Rough figures, taken from calculations and perturbed at random

zinc-blende InP, Cd on In's site next to O on P's site by approximate HSE06 => equilibrium binding energy at mid-gap 0.45 eV
rhombohedral LaAlO3, Ca-on-La substitution as a nearest neighbour of substitutional Si on the Al site by approximate HSE06 => complex binding energy, Ca_La(-1) + Si_Al(+1) → Ca_La–Si_Al(0) 0.15 eV
zinc-blende CdTe (F-43m), complex of Cl occupying one Te site and Ga at a site normally held by Cd at nearest-neighbour separation by approximate HSE06 => binding energy (positive if they attract) (between neutral defects) 0.12 eV
monoclinic HfO2, O interstitial immediately neighbouring an interstitial O atom by approximate HSE06 (remark: O_i–O_i(0) is lower with its parts further apart) => charge-conserving binding energy for O_i(0) + O_i(0) → O_i–O_i(0) -0.35 eV
m-ZrO2, Mg on the Zr site paired with Nb replacing a Zr atom by approximate HSE06 (remark: the host may rearrange around Mg_Zr–Nb_Zr(+2); the host may rearrange around Mg_Zr(+2)) => binding energy (Fermi level at the host's own trapped hole's level) -0.49 eV
orthorhombic Si2N2O, O vacancy as a nearest neighbour of a single N atom replacing O by approximate HSE06 => binding energy associated with N_O(0) + v_O(+2) → N_O–v_O(+2) 0.13 eV
diamond-cubic Ge (Fd-3m), complex of aluminum substituting for germanium and boron on the germanium site by approximate HSE06 => binding energy (positive if they attract) (between neutral defects) 0.02 eV
wurtzite AlN, Be_Al-Si_Al complex by approximate HSE06 => pair binding energy at total charge 0 0.19 eV
zinc-blende GaP, vacancy of Ga next to a vacancy of P by approximate HSE06 (remark: v_Ga can rearrange into a lower defect; v_P can rearrange into a lower defect) => binding energy, neutral complex from neutral partners 3.43 eV
silicon, As on Si's site next to C on Si's site by approximate HSE06 => complex binding energy, As_Si(+1) + C_Si(0) + 2 e⁻ → As_Si–C_Si(-1) -0.13 eV
θ-Al2O3, Hf occupying one Al site adjacent to a vacant Al site by approximate HSE06 => binding energy of the pair in charge state -1 0.76 eV
rutile GeO2 (P42/mnm), Ga_Ge substitution next to the O vacancy by approximate HSE06 => binding energy of the +1 complex 1.03 eV
β-Si3N4, complex of a vacant N site and the Si vacancy at nearest-neighbour separation by approximate HSE06 (remark: v_Si can rearrange into a lower defect) => binding energy (positive if they attract) (v_N(+1) + v_Si(-2) → v_N–v_Si(-1)) 4.15 eV
hafnon, HfSiO4, Al_Si-La_Hf complex by approximate HSE06 (remark: Al_Si–La_Hf can rearrange into a lower defect) => binding energy (positive if they attract) (Fermi level at mid-gap) -0.59 eV
wurtzite GaN, complex of the Sn-on-Ga substitution and the Sn-on-Ga substitution at nearest-neighbour separation by approximate HSE06 => energy released by the reaction Sn_Ga(+1) + Sn_Ga(+1) → Sn_Ga–Sn_Ga(+2) -0.24 eV
α-quartz SiO2, Sn replacing a Si atom paired with a Cu interstitial by approximate HSE06 => binding energy evaluated at mid-gap 0.62 eV
2H-WSe2 (P63/mmc), Mo in place of one W atom beside Cl substituting for Se by approximate HSE06 => binding energy (positive if they attract) (between neutral defects) 0.5 eV
cubic BN, missing N atom beside the B vacancy by approximate HSE06 (remark: v_N can rearrange into a lower defect) => binding energy with pair and constituents neutral 5.95 eV
wurtzite ZnO (P63mc), nearest-neighbor pair of a missing O atom and substitutional Cl on the O sublattice by approximate HSE06 => pair binding energy at total charge +3 -0.9 eV
diamond, complex of one P atom in place of a host C atom and substitutional P on the C site at nearest-neighbour separation by approximate HSE06 (remark: P_C–P_C(-2) has rearranged away from the named sites; the host may rearrange around P_C–P_C(-2)) => energy lowering upon pairing, P_C(0) + P_C(0) + 2 e⁻ → P_C–P_C(-2) 3.26 eV
4H-SiC, F_C-Ti_Si pair by approximate HSE06 => neutral complex dissociation energy 1.21 eV
tetragonal SrTiO3, Mg-on-Ti substitution and the H interstitial side by side by approximate HSE06 (remark: sensitive to the host's soft mode; the perfect host can distort, which the reference lacks) => binding energy evaluated at the conduction band's bottom 0.13 eV
β-Ga2O3, complex of substitutional N on the O site and N at a site normally held by O at nearest-neighbour separation by approximate HSE06 => complex binding energy, N_O(-1) + N_O(-1) → N_O–N_O(-2) -0.33 eV
Hf0.5Zr0.5O2 in hafnia's polar orthorhombic form, with Hf and Zr in alternate (001) planes, complex of Ga at a Hf site and Y replacing a Zr atom by approximate HSE06 => binding energy of the 0 complex 1.44 eV
bixbyite In2O3 (Ia-3), substitutional Zr on the In sublattice beside Mg on the In site by approximate HSE06 (remark: the host may rearrange around Mg_In(+1)) => binding energy when E_F lies at the host's own trapped hole's level -0.09 eV
zinc-blende ZnS, vacancy of Zn next to a vacancy of Zn by approximate HSE06 (remark: v_Zn–v_Zn(-4) is lower with its parts further apart; v_Zn–v_Zn(-4) may not be converged; v_Zn–v_Zn can rearrange into a lower defect) => equilibrium binding energy at the conduction band's bottom -1.84 eV
zinc-blende ZnSe, Al at a site normally held by Zn as a nearest neighbour of the Li-on-Zn substitution by approximate HSE06 => binding energy when E_F lies at the valence band's top -0.07 eV
rock-salt MgO, 1NN complex of N on the O sublattice with Ga at a site normally held by Mg by approximate HSE06 => binding energy at E_F = mid-gap 1.03 eV